| formula | symmetry | functional | r2SCAN gap without the coupling [eV] |
|---|---|---|---|
| Ti4ScTlBa4O15 | No. 65 | ML-r²SCAN | 2.12 |
| CeCaK2F8 | No. 119 | ML-r²SCAN | 2.97 |
| Sr2SnSiO6 | Fmmm | ML-r²SCAN | 3.10 |
| BaCs2SiSe4 | P-1 | ML-r²SCAN | 2.98 |
| AuLiSe2 | No. 2 | ML-r²SCAN | 0.64 |
| Pb4P2S6BrF | No. 1 | ML-r²SCAN | 2.22 |
| Li3B5O8(OH)2 | P41212 | ML-r²SCAN | 6.50 |
| Sc3RbFr2F12 | No. 166 | ML-r²SCAN | 7.03 |
| Sn2Bi2O7 | No. 227 | ML-r²SCAN | 3.15 |
| BaGa2SiTe6 | P1 | ML-r²SCAN | 1.44 |
| HfHTeI | No. 160 | ML-r²SCAN | 1.75 |
| In2CdSe2Te2 | No. 5 | ML-r²SCAN | 1.14 |
| ThHgH11C5N3 | No. 166 | ML-r²SCAN | 3.37 |
| Cu2KAsO3 | No. 2 | ML-r²SCAN | 1.53 |
| WZr2O7 | No. 5 | ML-r²SCAN | 2.97 |
| C4H6AgN3O5 | No. 62 | ML-r²SCAN | 2.87 |
| HfCl4 | No. 15 | ML-r²SCAN | 4.32 |
| C6Li6F4Mn4O8 | P21/c | ML-r²SCAN | 2.78 |
| Mn6Si11P4Os | No. 60 | ML-r²SCAN | 0.31 |
| ZnRbCl2F | No. 123 | ML-r²SCAN | 3.61 |
| Sn13H10N4 | No. 9 | ML-r²SCAN | 0.91 |
| In4CdMgO8 | No. 12 | ML-r²SCAN | 1.46 |
| AuAgFr2Cl6 | No. 139 | ML-r²SCAN | 0.60 |
| Na4PbBr6 | Cmcm | ML-r²SCAN | 3.99 |
| C16H17NO3S | No. 2 | ML-r²SCAN | 3.36 |
| Ta3NaO8 | No. 15 | ML-r²SCAN | 3.84 |
| Ta2S2ICl | Pca21 | ML-r²SCAN | 0.45 |
| Mg10Se6O24Te | No. 147 | ML-r²SCAN | 3.99 |
| Hf6O12(O2) | P-1 | ML-r²SCAN | 3.62 |
| Tl14ScY7Rb7F45 | No. 2 | ML-r²SCAN | 4.44 |
| P24H26N4 | No. 2 | ML-r²SCAN | 2.41 |
| CeOI2 | No. 11 | ML-r²SCAN | 0.62 |